These calculated values have been blurred a little, so none is exact

| formula | symmetry | case | functional | remark | result |
|---|---|---|---|---|---|
| germanium | - | O interstitial beside Sn at a Ge site | approximate HSE06 | - | E_B (neutral) 0.09 eV |
| AlN | - | interstitial Si atom in charge state +4, wurtzite | approximate r2SCAN | r2SCAN's barrier changed by +0.40 eV from the smaller supercell to the larger, so it may not be converged in the cell's size | migration energy (within the (0 0 1) plane) 2.49 eV |
| β-Ga2O3 | - | Ti substituting for Ga paired with O at an interstitial site at nearest-neighbour distance | approximate HSE06 | - | binding energy (positive if they attract) (between neutral defects) 0.76 eV |
| sapphire (Al2O3) | - | Mg_Al-Zn_Al pair | approximate HSE06 | - | E_B (neutral) 0.48 eV |
| InGaZnO4 | P2/m | O_i defect in the first coordination shell of substitutional Al on the Ga site, an ordered alloy | approximate HSE06 | - | 0/-2 level, VBM-referenced 2.6 eV |
| monoclinic HfO2 | - | one In atom in place of a host Hf atom adjacent to a vacancy left by a missing O atom | approximate HSE06 | - | E_C − ε(+2/+1) 5.11 eV |
| α-quartz SiO2 | - | B on Si's site next to Mg on Si's site | approximate HSE06 | the host may rearrange around Mg_Si(0) | binding energy (positive if they attract) (between neutral defects) 3.01 eV |
| ZnO | P63mc | Pt migration by the interstitial mechanism, wurtzite, charge +1, unpaired electrons: 1 | approximate HSE06 | - | migration enthalpy (within the (0 0 1) plane) 0.19 eV |
| diamond | - | nearest-neighbor pair of Sn on the C site and Si substituting for C | approximate HSE06 | - | association energy for Si_C(0) + Sn_C(0) + h⁺ → Si_C–Sn_C(+1) -2.13 eV |
| zinc-blende SiGe | - | vacancy on the Si sublattice in the first coordination shell of an extra O atom between lattice sites, an ordered alloy | approximate HSE06 | v_Si–O_i(-2) can rearrange into a lower defect | association energy for v_Si(-2) + O_i(0) → v_Si–O_i(-2) 0.71 eV |
| 2H-WSe2 | P63/mmc | Nb_W substitution paired with a vacancy on the Se site | approximate HSE06 | - | binding energy (positive if they attract) (between neutral defects) -0.04 eV |
| wurtzite BeO | - | V_Be defect immediately neighbouring a single F atom replacing O | approximate HSE06 | - | ε(-1/-3) above the valence band maximum 8.74 eV |